These calculated values have been blurred a little, so none is exact

compound & symmetry & system & theory & remark & result \\
\hline
4H-SiC & P63mc & vacancy of C next to interstitial H & approximate HSE06 & - & trap depth E_c − E_t (0/−) 0.56 eV \\
α-quartz SiO2 & - & substitutional Ga on the Si site adjacent to substitutional P on the Si site & approximate HSE06 & - & binding energy for Ga_Si′ + P_Si^• → (Ga_Si–P_Si)^× (> 0 is attractive) 1.36 eV \\
corundum (Al2O3) & - & substitutional Ga on the Al site adjacent to substitutional N on the O site & approximate HSE06 & - & binding energy for neutral defects (> 0 is attractive) 0.14 eV \\
wurtzite AlN & - & substitutional S on the N site adjacent to substitutional Ti on the Al site & approximate HSE06 & - & trap level E_t − E_v (+/0) 4.06 eV \\
Mo & Im-3m & Sn migration by the vacancy mechanism, bcc, on Mo's site, paired with a vacancy of Mo & approximate r²SCAN & - & migration barrier for 3D diffusion 1.69 eV \\
rhombohedral TaLiO3 & - & In_i diffusion, q = +3 & approximate r²SCAN & - & migration energy in the (0 0 1) plane 4.2 eV \\
diamond-cubic Si & - & Te–vacancy pair moving on the Si sublattice, q = 0, unpaired electrons: 2 & approximate r²SCAN & If the spin changes on the way, to 0 unpaired electrons, the barrier in r2SCAN could be as low as 1.95 eV; If the spin changes on the way, to 0 unpaired electrons, the barrier in HSE06 could be as low as 1.97 eV & migration barrier for 3D diffusion 1.75 eV \\
bulk 2H-MoS2 & - & Br_i diffusion, q = -1 & approximate HSE06 & r2SCAN's barrier changed by -0.31 eV from the smaller supercell to the larger, so it may not be converged in the cell's size & migration energy in the (0 0 1) plane 0.93 eV \\